Machine-learning estimates, not calculations

| Formula | Space group | System | Theory | Remark | Result |
|---|---|---|---|---|---|
| In2O3 | Ia-3 | vacancy-mediated nickel diffusion, bixbyite, on In's site, paired with a vacancy of In, charge -4 | ML-predicted r2SCAN | - | energy barrier for diffusion (excluding formation) 1.91 eV |
| 4H-SiC | P63mc | Cl on C's site next to vanadium (V, which isn't a vacancy) on C's site | surrogate HSE | - | E_bind for Cl_C^{1-} + vanadium_C^{1-} -> (Cl_C–vanadium_C)^{2-} (positive means attraction) 0.52 eV |
| α-Al2O3 | - | Cd_Al-Ti_Al complex | ML-predicted HSE06 | - | pair binding energy (Cd_Al(0) + Ti_Al(+1) → Cd_Al–Ti_Al(+1)) 0.22 eV |
| wurtzite AlN | - | single Ti atom replacing Al and As at a site normally held by Al on neighbouring sites | estimated HSE06 | shallow levels aren't counted | thermodynamic charge transition level (+2/+1) from the valence band 2.47 eV |
| silicon | - | N_Si-Pd_Si pair | surrogate HSE06 | shallow levels aren't counted | ε(0/-1) − E_V 0.62 eV |
| monoclinic HfO2 | - | nearest-neighbor pair of a Mn interstitial and Y on the Hf site | ML-predicted HSE06 | - | fixed-charge binding energy for Y_Hf(-1) + Mn_i(+3) → Y_Hf–Mn_i(+2) 0.96 eV |
| ZrO2 | - | Co in interstitial configuration carrying total charge 0, monoclinic | estimated r2SCAN | - | migration enthalpy 2.04 eV |
| α-quartz SiO2 | - | Li interstitial and the H interstitial side by side | ML-predicted HSE06 | - | binding energy (positive if they attract) (Fermi level at the valence band's top) -1.15 eV |